Learned estimates of DFT results.

## Zr3Os5Pb2 in P-3m1, no. 164
ML-r²SCAN results
estimated E_gap: 0.00 eV